Calculated results with some random noise added

{"compound": "baddeleyite-type hafnium oxide", "system": "C–Sr defect pair (C_O–Sr_Hf)", "method": "approximate HSE06", "pair binding energy (C_O (q = +4) + Sr_Hf (q = -2) ⇌ (C_O–Sr_Hf) (q = +2), positive if bound) [eV]": 2.75}